According to ML-r²SCAN+U, Mn3NbO24P6 (Pmm2) has a plasma frequency of 0.65 eV.